These calculated values have been blurred a little, so none is exact

approximate HSE06 predicts that the N_O-Si_Sc complex in bixbyite Sc2O3 (remark: N_O–Si_Sc(+6) may not be converged; the host may rearrange around N_O–Si_Sc(+6)) has a transition level above valence band (+6/+5) of 0.64 eV.

approximate HSE06 gives a complex of substitutional indium on the silicon sublattice and a carbon interstitial in diamond cubic Si a defect-pair binding energy for In_Si(-1) + C_i(0) → In_Si–C_i(-1) of 0.83 eV.

approximate HSE06 gives B on Al's site next to C on N's site in 2H-AlN a binding energy (positive if they attract) (between neutral defects) of 1.12 eV.

approximate HSE06 predicts that substitutional Li on the Ga sublattice paired with N in place of one O atom in beta-Ga2O3 [C2/m] has a binding energy (positive if they attract) (Li_Ga(-2) + N_O(-1) → Li_Ga–N_O(-3)) of -1.59 eV.

approximate HSE06 gives the nearest-neighbour configuration of the Sc_Hf substitutional defect and the Ca_Hf substitutional defect in monoclinic HfO2 (remark: the host may rearrange around Ca_Hf–Sc_Hf(-1); the host may rearrange around Ca_Hf(0)) an association energy for Ca_Hf(0) + Sc_Hf(-1) → Ca_Hf–Sc_Hf(-1) of 0.45 eV.

approximate HSE06 predicts that Be on In's site next to C on P's site in ZB InP has a binding energy (positive if they attract) (Fermi level at mid-gap) of -0.57 eV.

approximate HSE06 gives a complex of substitutional Zn on the Ga site and the V_Ga defect at nearest-neighbour separation in wurtzite GaN (remark: Zn_Ga–v_Ga can rearrange into a lower defect) a Fermi-level-dependent binding energy at mid-gap of 0.08 eV.

approximate HSE06 predicts that As at a C site paired with a Si atom occupying a C site in diamond (C) has a +1/-1 level, VBM-referenced of 4.55 eV.

approximate HSE06 gives a nearest-neighbor pair of a vacancy on the Zn site and a vacancy on the O site in wurtzite ZnO [P63mc] an energy of the +1/0 transition above the valence band top of -0.14 eV.

approximate r2SCAN predicts that interstitial As carrying total charge +5 in HfZrO4 (ordered ferroelectric) has a long-range migration barrier (along [1 0 0]) of 2.56 eV.

approximate HSE06 predicts that interstitial O in the first coordination shell of Be occupying one Si site in 4H-SiC (remark: Be_Si–O_i can rearrange into a lower defect) has a binding energy (positive if they attract) (Be_Si(-2) + O_i(0) → Be_Si–O_i(-2)) of 0.73 eV.

approximate HSE06 predicts that the interstitial Ga atom in the +3 charge state in In2O3 (bixbyite) has a kinetic barrier to long-range diffusion (in all three dimensions) of 1.59 eV.

approximate HSE06 predicts that the Sr_Zr substitutional defect immediately neighbouring Mg occupying one Zr site in baddeleyite (ZrO2) (remark: the host may rearrange around Mg_Zr–Sr_Zr(0); the host may rearrange around Sr_Zr(0)) has a neutral binding energy of 0.47 eV.

approximate HSE06 predicts that the nearest-neighbour pair of the O_N substitutional defect and substitutional B on the N site in hexagonal BN has a E(+1/0) − E_VBM of 2.17 eV.

approximate HSE06 gives the La_Al-Y_Al complex in α-Al2O3 a +2/+1 level, VBM-referenced of 0.42 eV.

approximate HSE06 gives F substituting for O paired with a Hf atom occupying an In site in InGaZnO4 [P2/m] (an ordered alloy) a binding energy of the +2 complex of -0.23 eV.

approximate HSE06 predicts that a complex of N on the S site and a W vacancy in bulk 2H-WS2 has a binding energy (positive if they attract) (between neutral defects) of -0.05 eV.

approximate HSE06 gives a complex of one Li atom in an interstitial position and a vacancy on the Si sublattice at nearest-neighbour separation in α-quartz SiO2 (remark: the atom fills the vacancy; v_Si–Li_i(-3) may not be converged) a transition level above valence band (-2/-3) of 4.66 eV.

approximate HSE06 predicts that a hydrogen interstitial beside substitutional calcium on the lanthanum sublattice in rhombohedral LaAlO3 has a thermodynamic +1/0 level above the valence band of 0.14 eV.